Estimates from a network trained on simulations:

Compound, Symmetry, Case, Method, Result
Ga2 Te4 Zn1, I-4, "Va_Zn migration, ion charge: 2, path: the easiest", ML-r²SCAN+rVV10 on a learned potential's paths, migration barrier 1.26 eV
Au (111)/BaWO4 (101), -, -, ML-r²SCAN+rVV10 with HSE06 band edges, n-type barrier height 3.88 eV
BaB8C2N6, Pnnm, -, ML-r²SCAN, ΔE_f -1.06 eV/atom
YSc5Ni7SnB3, P4/mmm, -, ML-r²SCAN, average linear thermal expansion coefficient at 300 K 11.3 ppm/°C